Estimates from a network trained on simulations for materials that may not exist.

Formula  Theory  Remark  EWF [eV]
CaIr/amorphous HfO2 stack, with 4.5 interfacial O atoms per nm²  ML-r²SCAN  a learned potential made the glass; this method failed a lab check  3.63
La3Au/amorphous Al2O3 stack  ML-r²SCAN  a learned potential made the glass; this method failed a lab check  3.39
crystalline V3Nb on amorphous HfSiO4 with 7 O/nm² between them  ML-r²SCAN  a learned potential made the glass; this method failed a lab check  4.38
Lu3Mn on amorphous ZrO2  ML-r²SCAN  a learned potential made the glass; this method failed a lab check  3.57
crystalline PbC/amorphous ZrO2 stack  ML-r²SCAN  a learned potential made the glass; this method failed a lab check  4.13
IrY/amorphous ZrO2 stack  ML-r²SCAN  a learned potential made the glass; this method failed a lab check  3.62
NbTi/amorphous SiO2 stack  ML-r²SCAN  a learned potential made the glass; this method failed a lab check  3.89
crystalline Ti3TaN4/amorphous HfSiO4 stack, with 7 interfacial O atoms per nm²  ML-r²SCAN  a learned potential made the glass; this method failed a lab check  5.79
crystalline TcZrC2 on amorphous HfO2 with 2 O/nm² between them  ML-r²SCAN  a learned potential made the glass; this method failed a lab check  4.00
crystalline La3MoC4/amorphous ZrO2 stack, with 4.5 interfacial O atoms per nm²  ML-r²SCAN  a learned potential made the glass; this method failed a lab check  3.49
Bi3Sb on amorphous SiO2  ML-r²SCAN  a learned potential made the glass; this method failed a lab check  4.04
Sr3Ir/amorphous SiO2 stack  ML-r²SCAN  a learned potential made the glass; this method failed a lab check  2.86
LuCu/amorphous SiO2 stack  ML-r²SCAN  a learned potential made the glass; this method failed a lab check  3.36
OsRh/amorphous HfO2 stack  ML-r²SCAN  a learned potential made the glass; this method failed a lab check  4.57
AuNi/amorphous HfO2 stack  ML-r²SCAN  a learned potential made the glass; this method failed a lab check  4.62
crystalline TcC/amorphous ZrO2 stack  ML-r²SCAN  a learned potential made the glass; this method failed a lab check  4.23